Estimates from a network trained on simulations

ML-r2SCAN meta-GGA predicts that a (221) slab of Ba-Zn-Sn compound Ba₂ZnSn (space group Fm3̄m) has a work function of 2.52 eV. ML-r2SCAN meta-GGA gives a-(TiO₂)₀.₇₉₈(Al₂O₃)₀.₁₅₆(TeO₂)₀.₀₄₆ (remark: a learned potential made the glass) a static dielectric constant of 22.7. ML-r²SCAN+rVV10 with HSE06 band edges gives kesterite-type Cu₂ZnSnS₄ (001) on a monoclinic InTaO₄ (010) substrate a valence offset (film less substrate) of 2.66 eV. ML-r2SCAN meta-GGA gives the Hf-Fe-Ni-Bi compound Hf₂FeNiBi₂ (space group I4̄2d) a hole mass of 1.46 m_e.